Formula & Symmetry & Case & Theory & Remark & Result \\
\hline
molybdenum platinum antimonide (MoPt₃Sb₁₂) & R3̄ & (0001) surface & ML-r²SCAN+rVV10 & - & surface energy γ 1.0 J m-2 \\
amorphous Nb81Ge19 oxide & - & - & ML-r²SCAN & a learned potential made the glass & static relative permittivity 19 \\
P-3m1 HfS2(0001) on R-3 ZnSnF6(11-20) & - & - & ML-r²SCAN+rVV10 & this method failed a lab check & ideal work of separation 0.2 J m-2 \\
ErWSn₂ intermetallic & Pnma & (101) surface & ML-r²SCAN+rVV10 & - & work function 3.8 eV \\
amorphous C₅₉Te₄₁ (at.%) & - & - & ML-r²SCAN & a learned potential made the glass & mass density ρm 5.0 g/cm^3 \\
GaN channel with an a-Sn₀.₆Zr₀.₄O₂ dielectric & - & - & ML-r²SCAN with hybrid band edges & a learned potential made the glass; this method failed a lab check & conduction band offset (barrier for electrons) -0.3 eV \\
silver magnesium gallium sulfide (AgMg₂GaS₄) & I4̄2m & (102) surface & ML-r²SCAN+rVV10 & - & E_vac − E_VBM 6.0 eV \\
Sr2TeS & R-3m & - & ML-r²SCAN & - & r2SCAN-BTE orientationally averaged lattice thermal conductivity at room temperature in the isotopically pure limit 5 W/m-K \\
ε-GaSe (0001) deposited on orthorhombic Y₃TaO₇ (110) & - & - & ML-r²SCAN+rVV10 with HSE06 band edges & - & valence-band edge of GaSe above that of Y₃TaO₇ 1.7 eV \\
lithium beryllium phosphide (LiBeP) & P4/nmm & Yb(Li) & ML-r²SCAN with HSE06 band edges & further charges may be stable & (+1/0) defect level above the top of the valence band 1.7 eV \\
amorphous In₇Ge₂₂As₃₅Se₃₆ (at.%) & - & - & ML-r²SCAN+rVV10 & a learned potential made the glass & Young modulus 29 GPa \\
film of largely disordered Al₃Hf on a-ZrO₂, with 7 interfacial O atoms per nm² & - & - & ML-r²SCAN & a learned potential made the glass; this method failed a lab check & eWF 3.5 eV \\
WReCo2 & Pmm2 & - & ML-r²SCAN & - & E_f 0.1 eV/atom \\
amorphous (In₂O₃)₀.₃₅₈(Ga₂O₃)₀.₂₆₈(ZnO)₀.₃₇₄ & - & - & ML-r²SCAN+rVV10 & a learned potential made the glass & mass density ρm 6.1 g/cm^3 \\
Al8SbAs7 & F-43m & (100) surface, from the bulk band edges & ML-HSE06 & - & E_vac − E_VBM 5.7 eV \\
YScO₃/LaAlₓSc₁₋ₓO₃ (x = 0.5) heterojunction, pseudomorphic on BaSn₀.₅Ti₀.₅O₃(001) & - & - & an ML model of a dielectric-dependent hybrid+SOC & this method failed a lab check & valence-band edge of YScO₃ above that of LaAl₀.₅Sc₀.₅O₃ 0.1 eV \\